Within ML-r2SCAN+rVV10 with HSE06 band edges, Cu(001) on LiTaO3(11−20) (lithium niobate structure) is found to have an n-SBH of 1.25 eV.
Ir(001) on a scheelite-type LiYF4(112) substrate was studied in ML-r2SCAN+rVV10 with HSE06 band edges, where its n-SBH equals 4.86 eV.
Within ML-r2SCAN+rVV10 with HSE06 band edges, Pd(111) on a rock salt-type CaO(110) substrate is found to have an n-SBH of 2.76 eV.
Co(0001) on LaGaO3(100) (orthorhombic perovskite structure) was studied in ML-r2SCAN+rVV10 with HSE06 band edges, where its n-SBH equals 1.98 eV.
Within ML-r2SCAN+rVV10 with HSE06 band edges, Pb(001) on a β-YF3-type YF3(001) substrate is found to have an n-SBH of 4.23 eV.
Pt3Sn(111) on a B-type pentoxide-type Ta2O5(111) substrate was studied in ML-r2SCAN+rVV10 with HSE06 band edges, where its n-SBH equals 1.54 eV.
Ta(110) on a rutile-type SnO2(100) substrate was studied in ML-r2SCAN+rVV10 with HSE06 band edges, where its n-SBH equals -0.48 eV.
Within ML-r2SCAN+rVV10 with HSE06 band edges, CuPd(110) on a fluorite-type BaF2(110) substrate is found to have an n-SBH of 4.18 eV.
Cu(111) on LiF(110) (rock salt structure) was studied in ML-r2SCAN+rVV10 with HSE06 band edges, where its n-SBH equals 6.15 eV.
TiAl(101) on an orthorhombic perovskite-type CaZrO3(001) substrate was studied in ML-r2SCAN+rVV10 with HSE06 band edges, where its n-SBH equals 1.02 eV.
Within ML-r2SCAN+rVV10 with HSE06 band edges, Pd(001) on a GeO2(101) (rutile type) substrate is found to have an n-SBH of 1.02 eV.
Within ML-r2SCAN+rVV10 with HSE06 band edges, Pt3Sn(111) on an antifluorite-type Li2O(110) substrate is found to have an n-SBH of 4.00 eV.